A fitted model's guesses for possibly hypothetical materials:

ML-r2SCAN predicts that BaZr5O11 (P2_1/c) has an average electron effective mass of 3.2 mₑ. ML-r2SCAN+U predicts that Ba2FeScO6 (Fm-3m) has an average electron effective mass of 1.12 mₑ. ML-r2SCAN+rVV10 predicts that In2SnSe3 (P21/m) has an average electron effective mass of 0.35 mₑ. ML-r2SCAN predicts that Cs2Na3GaO4 (Ibam) has an average electron effective mass of 0.37 mₑ. ML-r2SCAN gives La12Sn3MoRu3WO36 (P1) an average electron effective mass of 12.4 mₑ. ML-r2SCAN gives BiZrTaO6 (P-31c) an average electron effective mass of 0.77 mₑ. ML-r2SCAN gives YMg2MnH8 (P-3m1) an average electron effective mass of 0.78 mₑ. ML-r2SCAN gives HB3O5 (P2_1) an average electron effective mass of 0.71 mₑ. ML-r2SCAN+U predicts that Mg2ZrV2O6 (Pnma) has an average electron effective mass of 2.57 mₑ. ML-r2SCAN+rVV10 gives C15H16O2 (P2_1/c) an average electron effective mass of 6.7 mₑ. ML-r2SCAN gives Nb3Bi(PS4)6 (R3) an average electron effective mass of 4.9 mₑ. ML-r2SCAN predicts that RbP4N7 (Pnma) has an average electron effective mass of 0.93 mₑ.